- tetragonal ZrRh2Ag (P4/mmm): ML-r²SCAN C66 104 GPa